Every entry in this file is a machine-learned estimate of what the listed functional would return, not a calculated or measured result. Some random noise has been added.

The entry for interstitial Zr at the interface that Ge (001) forms with LaGe (remark: an idealized interface) records the ML-predicted r2SCAN best-site segregation energy as -2.41 eV.
In ML-predicted r2SCAN, the solute segregation energy (energy with the dopant at its preferred interface site less that with it in the semiconductor) associated with a single Ga atom replacing Si at the boundary between Si (111) and a film of Ag3Sb (relaxed from COD 1510041) (remark: an idealized interface) is about -0.7 eV.
Estimated segregation energy (minimum dopant energy over interface sites minus its energy within the semiconductor) for the Pd_i defect at the interface of Si (111) with an overlayer of K (bcc) (remark: an idealized interface) (ML-predicted r2SCAN): -1.23 eV.
In the case of the Ta (bcc)/SiGe (001) heterointerface hosting Se on the Si sublattice (remark: an idealized interface), the segregation energy (minimum dopant energy over interface sites minus its energy within the semiconductor) from ML-predicted r2SCAN is -2.1 eV.
For reference, the ML-predicted r2SCAN interfacial segregation energy (energy at the preferred interface site, taking the semiconductor interior as zero) for interstitial Cl at the interface that Si (111) forms with Ta2B (relaxed from COD 1511330) (remark: an idealized interface) is about -2.54 eV.
For interstitial Ag located at the SiGe (001)/TaSn2 (relaxed from COD 1527604) boundary (remark: an idealized interface), ML-predicted r2SCAN gives the bulk-to-interface segregation energy as about -2.4 eV.
What does ML-predicted r2SCAN give for the segregation energy (final minus initial energy as the dopant leaves the semiconductor interior for the best interface site) of the Al_i defect at the interface between Sr5Ge3 and Si (110) (remark: an idealized interface)? -2.6 eV.
The ML-predicted r2SCAN interfacial segregation energy (energy at the preferred interface site, taking the semiconductor interior as zero) for the H interstitial at the junction of VSi2 and Si (110) (remark: an idealized interface) is -1.19 eV.
Density functional theory with ML-predicted r2SCAN puts the segregation energy per dopant atom for substitutional As at the buried interface of HfZn2-covered Si (110) (remark: an idealized interface) at about -0.8 eV.
For the B_Si substitutional defect at the FeCo2Si/Si (110) interface (remark: an idealized interface), we find the ML-predicted r2SCAN segregation energy (negative when the best interface site is more stable than a site inside the semiconductor) to be -0.4 eV.
For the bulk-to-interface transfer energy (dopant energy at the best interface site minus that in the semiconductor) for S on the Si sublattice at the interface of W on SiGe (001) (remark: an idealized interface), the ML-predicted r2SCAN value is -2.47 eV.
Property: energy of segregation (dopant at the optimal interface site minus dopant in the semiconductor); system: an interstitial Li atom where V2C meets Si (001) (remark: an idealized interface); ML-predicted r2SCAN value: -0.5 eV.
Result for one Nb atom in an interstitial position at the interface that Si (001) forms with MoN (remark: an idealized interface), ML-predicted r2SCAN level, interfacial segregation energy (energy at the preferred interface site, taking the semiconductor interior as zero): -1.88 eV.
Note on substitutional B on the Si site at the interface of Si (001) with an overlayer of Cu3Se2 (remark: an idealized interface): segregation energy per dopant atom with ML-predicted r2SCAN is -0.3 eV.
At the ML-predicted r2SCAN level, the interfacial segregation energy (energy at the preferred interface site, taking the semiconductor interior as zero) for an interstitial Nb atom at an interface site in the CaGe (CrB type)/Si (110) stack (remark: an idealized interface) is -1.31 eV.
In the ML-predicted r2SCAN description of one Ta atom in an interstitial position at an interface site in the amorphous HfN0.52O1.22/SiGe (001) stack (remark: an idealized interface; a learned potential made the glass), the segregation energy (minimum dopant energy over interface sites minus its energy within the semiconductor) is about -2.8 eV.
